Ir4Pd3Co (space group P3121) by ML-r²SCAN -> density of states at the Fermi energy 1.07 per eV per atom
Cu2NiSc (space group I4/mmm) by ML-r²SCAN -> density of states at the Fermi energy 0.390 per eV per atom
AgPtCdSr (space group R3m) by ML-r²SCAN -> density of states at the Fermi energy 0.348 per eV per atom
Ag5Au (space group Immm) by ML-r²SCAN -> density of states at the Fermi energy 0.259 per eV per atom
HfCuAc (space group P-62m) by ML-r²SCAN -> density of states at the Fermi energy 0.88 per eV per atom
PtWGaPu (space group P4mm) by ML-r²SCAN -> density of states at the Fermi energy 0.80 per eV per atom
BiSn2La6Se3 (space group C2/m) by ML-r2SCAN+rVV10 -> density of states at the Fermi energy 0.268 per eV per atom
ScTaRu4 (space group P-6m2) by ML-r²SCAN -> density of states at the Fermi energy 0.95 per eV per atom
Ce3NCl3 (space group P21/m) by ML-r²SCAN -> density of states at the Fermi energy 0.368 per eV per atom
BaIn2Ge2 (space group P-3m1) by ML-r²SCAN -> density of states at the Fermi energy 0.085 per eV per atom
Na4Li5F (space group P63/mmc) by ML-r2SCAN+rVV10 -> density of states at the Fermi energy 0.354 per eV per atom
Nb3CrGaFe2N4 (space group P63mc) by ML-r²SCAN -> density of states at the Fermi energy 0.286 per eV per atom
Rh2Pt3Hf2 (space group I4/mmm) by ML-r²SCAN -> density of states at the Fermi energy 0.568 per eV per atom
Pt3Pd2AgBa12 (space group I4/m) by ML-r2SCAN+rVV10 -> density of states at the Fermi energy 0.602 per eV per atom
Pb2Hf6ScC6 (space group R-3m) by ML-r²SCAN -> density of states at the Fermi energy 0.238 per eV per atom
Rh3FeAg2 (space group Pmma) by ML-r²SCAN -> density of states at the Fermi energy 0.72 per eV per atom
MoTaB2 (space group Amm2) by ML-r²SCAN -> density of states at the Fermi energy 0.353 per eV per atom
Ga2In2Y2SeS (space group P-3m1) by ML-r2SCAN+rVV10 -> density of states at the Fermi energy 0.289 per eV per atom
Ga7Al5Y2 (space group P-31m) by ML-r²SCAN -> density of states at the Fermi energy 0.334 per eV per atom
Y2Ir2Ge (space group Immm) by ML-GGA-PBEsol -> density of states at the Fermi energy 0.61 per eV per atom
ZnAgPdSc (space group F-43m) by ML-r²SCAN -> density of states at the Fermi energy 0.518 per eV per atom
La5Sb8TePb5Se (space group P-3m1) by ML-r2SCAN+rVV10 -> density of states at the Fermi energy 0.278 per eV per atom
Ge4W3N9 (space group P-6m2) by ML-r²SCAN -> density of states at the Fermi energy 0.113 per eV per atom
Sc6Ti5Si10W9 (space group P4/mmm) by ML-r²SCAN -> density of states at the Fermi energy 0.504 per eV per atom